At the ML-HSE06 level, F6 Fe1 Sb1 Tl1 (P$\bar{1}$) shows a high-frequency dielectric constant ε$_{∞}$ of 2.7.

According to ML-r2SCAN+rVV10 with HSE06 band edges, a CdCl$_{2}$(0001)/Ba$_{4}$Ta$_{2}$O$_{9}$(10$\bar{1}$0) stack has a band offset VBM(film) − VBM(substrate) of -3.6 eV.

At the ML-r2SCAN level, Fe$_{44}$Si$_{41}$B$_{15}$ glass (remark: a learned potential made the glass; the modulus is about 15% above a fully relaxed glass's) shows a modulus of elasticity of 182 GPa.

According to ML-r2SCAN+rVV10, Ti$_{0.69}$Al$_{0.31}$O$_{0.32}$N$_{1.02}$ glass (remark: a learned potential made the glass) has a formation energy of -2.0 eV/atom.

At the ML-r2SCAN level, Ba7 O21 Ta4 Ti2(11$\bar{2}$6) surface (R$\bar{3}$m) shows an IP of 5.0 eV.

At the ML model of a dielectric-dependent hybrid with spin–orbit coupling level, the SrZrO$_{3}$/AgTa$_{x}$Nb$_{1-x}$O$_{3}$ (x = 0.25) heterojunction on a (001) NdGaO$_{3}$ substrate (remark: this method failed a lab check) shows a band offset CBM(second layer) − CBM(first layer) of -2.3 eV.

At the ML-HSE06 level, O4 Sb1 Sc1(001) surface (P2/c) (from the bulk band edges) shows an IP of 8.3 eV.

At the ML-r2SCAN level, the (001) surface of Tl2CdSiTe4 (I-42m) shows an IP of 4.7 eV.